Estimated by a model fitted to DFT

According to ML-estimated r2SCAN+rVV10, a Co2MnSi(111)/Ag2BaS2(0001) stack (remark: this method failed a lab check: work of separation) has a work of interfacial separation of 1.83 J/m².